Estimated by a model fitted to DFT

Formula; Symmetry; System; Theory; Remark; Result
ordered Hf0.5Zr0.5O2; Pc; beryllium-titanium pair (Be_Hf–Ti_Hf), ordered alloy phase; surrogate HSE06; shallow levels aren't counted; transition level ε(+2/+1) measured down from the CBM 5.08 eV
wurtzite ZnO; P63mc; In on Zn's site next to Ti on Zn's site; ML-estimated HSE06; shallow levels aren't counted; transition level ε(+2/+1) measured down from the CBM 0.2 eV
m-hafnium dioxide; -; fluorine-lanthanum pair (F_O–La_Hf); estimated HSE06; shallow levels aren't counted; transition level ε(+1/0) measured down from the CBM 5.18 eV
wurtzite gallium(III) nitride; P63mc; phosphorus-tellurium pair (P_N–Te_N); ML-estimated HSE06; shallow levels aren't counted; transition level ε(+3/+2) measured down from the CBM 2.77 eV
cuprite (dicopper oxide); -; lanthanum-lithium pair (La_Cu–Li_Cu); estimated HSE06; shallow levels aren't counted; transition level ε(+2/+1) measured down from the CBM 0.68 eV
bixbyite indium sesquioxide; Ia-3; hafnium-selenium pair (Hf_In–Se_O); surrogate HSE06; shallow levels aren't counted; transition level ε(+7/+5) measured down from the CBM 2.27 eV
4H-silicon carbide; P63mc; substitutional selenium on the silicon site neighboring vanadium at an interstitial site; estimated HSE06; shallow levels aren't counted; transition level ε(+1/0) measured down from the CBM 0.8 eV
rhombohedral perovskite lanthanum aluminum oxide; -; calcium-copper pair (Ca_La–Cu_La); ML-predicted HSE06; shallow levels aren't counted; transition level ε(0/-1) measured down from the CBM 4.81 eV
wurtzite AlN; P63mc; Cl on N's site next to interstitial Cr; ML-predicted HSE06; shallow levels aren't counted; transition level ε(+2/+1) measured down from the CBM 1.5 eV
alpha-quartz GeO2; P3121; Sn on Ge's site next to interstitial N; surrogate HSE06; shallow levels aren't counted; transition level ε(+1/0) measured down from the CBM 2.79 eV
alpha-quartz silicon dioxide; P3221; potassium-vacancy pair (K_Si–V_Si); ML-predicted HSE06; shallow levels aren't counted; transition level ε(0/-1) measured down from the CBM 5.48 eV
c-silicon; -; manganese-silicon pair (Mn_i–Si_i); surrogate HSE06; shallow levels aren't counted; transition level ε(0/-1) measured down from the CBM 0.01 eV
A-type lanthanum(III) oxide; -; boron-molybdenum pair (B_La–Mo_La); ML-estimated HSE06; shallow levels aren't counted; transition level ε(-3/-4) measured down from the CBM 0.28 eV
boron nitride (BN); F-43m; substitutional sodium on the boron site neighboring vanadium at an interstitial site; ML-HSE06; shallow levels aren't counted; transition level ε(0/-1) measured down from the CBM 1.72 eV
θ-Al2O3; C2/m; Ca on Al's site next to Sb on Al's site; ML-predicted HSE06; shallow levels aren't counted; transition level ε(+2/+1) measured down from the CBM 6.47 eV
zincblende gallium(III) arsenide; F-43m; beryllium-chromium pair (Be_Ga–Cr_i); ML-HSE06; shallow levels aren't counted; transition level ε(+1/0) measured down from the CBM 0.88 eV